1. Fe3Mn3O (P-31m, trigonal): ML-r2SCAN meta-GGA interband ε2 (5 eV) 6.8